Output of a DFT surrogate for materials that may not exist (not calculations):

Task: estimate the ML-r2SCAN meta-GGA result for BiY16Sn31 [Fmm2].
Answer: estimated electronic band gap 0.0 eV